# Learned estimates of DFT results for possibly hypothetical materials

We ran ML-r²SCAN with hybrid band edges on an a-Ga0.6Zr0.4O1.7/monolayer molybdenum disulfide gate stack (remark: a learned potential made the glass; this method failed a lab check) and found that its conduction band offset (CBO, the insulator minus the semiconductor) is 1.24 eV.

When an a-Ta0.8Ho0.2O2.3/4H-SiC gate stack is calculated with ML-r²SCAN with hybrid band edges (remark: a learned potential made the glass; this method failed a lab check; 4f levels left out), the conduction band offset (CBO, the insulator minus the semiconductor) is 0.34 eV.

When amorphous Be0.6Nb0.4O1.6 on monolayer WS2 is calculated with ML-r²SCAN with hybrid band edges (remark: a learned potential made the glass; this method failed a lab check), the conduction band offset (CBO, the insulator minus the semiconductor) is 0.80 eV.

When an a-Y0.7In0.3O1.5/gallium nitride gate stack is calculated with ML-r²SCAN with hybrid band edges (remark: a learned potential made the glass; this method failed a lab check), the conduction band offset (CBO, the insulator minus the semiconductor) is 0.03 eV.

When an a-P0.7La0.3O1.5/4H-SiC gate stack is calculated with ML-r²SCAN with hybrid band edges (remark: a learned potential made the glass; this method failed a lab check), the conduction band offset (CBO, the insulator minus the semiconductor) is 3.36 eV.

When amorphous Be0.6P0.4O1.6 on GaN is calculated with ML-r²SCAN with hybrid band edges (remark: a learned potential made the glass; this method failed a lab check), the conduction band offset (CBO, the insulator minus the semiconductor) is 4.25 eV.

When amorphous Si0.7Nb0.3O1.84N0.2 on InGaP2 is calculated with ML-r²SCAN with hybrid band edges (remark: a learned potential made the glass; this method failed a lab check), the conduction band offset (CBO, the insulator minus the semiconductor) is 1.65 eV.

We ran ML-r²SCAN with hybrid band edges on an a-B0.9Er0.1O1.5/gallium nitride gate stack (remark: a learned potential made the glass; this method failed a lab check; 4f levels left out) and found that its conduction band offset (CBO, the insulator minus the semiconductor) is 4.27 eV.

When an a-Al0.7La0.3O1.5/monolayer tungsten disulfide gate stack is calculated with ML-r²SCAN with hybrid band edges (remark: a learned potential made the glass; this method failed a lab check), the conduction band offset (CBO, the insulator minus the semiconductor) is 2.66 eV.

When amorphous AlLuO3 on InAs is calculated with ML-r²SCAN with hybrid band edges (remark: a learned potential made the glass; this method failed a lab check), the conduction band offset (CBO, the insulator minus the semiconductor) is 3.46 eV.

When an a-Si0.5Sm0.5O1.27N0.32/InGaAs2 gate stack is calculated with ML-r²SCAN with hybrid band edges (remark: a learned potential made the glass; this method failed a lab check; 4f levels left out), the conduction band offset (CBO, the insulator minus the semiconductor) is 3.10 eV.

We ran ML-r²SCAN with hybrid band edges on an a-Sm0.9Zr0.1O1.55/4H-SiC gate stack (remark: a learned potential made the glass; this method failed a lab check; 4f levels left out) and found that its conduction band offset (CBO, the insulator minus the semiconductor) is -0.24 eV.

When an a-Tm2O3/gallium arsenide gate stack is calculated with ML-r²SCAN with hybrid band edges (remark: a learned potential made the glass; this method failed a lab check; 4f levels left out), the conduction band offset (CBO, the insulator minus the semiconductor) is 1.83 eV.

When an a-Dy2Si2O7/gallium nitride gate stack is calculated with ML-r²SCAN with hybrid band edges (remark: a learned potential made the glass; this method failed a lab check; 4f levels left out), the conduction band offset (CBO, the insulator minus the semiconductor) is 2.78 eV.

We ran ML-r²SCAN with hybrid band edges on an a-Nb0.6Ga0.4O2.1/4H-SiC gate stack (remark: a learned potential made the glass; this method failed a lab check) and found that its conduction band offset (CBO, the insulator minus the semiconductor) is 0.04 eV.

When an a-Ta0.9Hf0.1O2.45/monolayer tungsten diselenide gate stack is calculated with ML-r²SCAN with hybrid band edges (remark: a learned potential made the glass; this method failed a lab check), the conduction band offset (CBO, the insulator minus the semiconductor) is 0.32 eV.